Compound & Space group & Theory & Remark & Predicted band gap [eV] \\
\hline
Tb24Lu3Sc21Cu8Ge16 & P4/mmm & ML-DFT-r2SCAN & 4f levels left out & 0.00 \\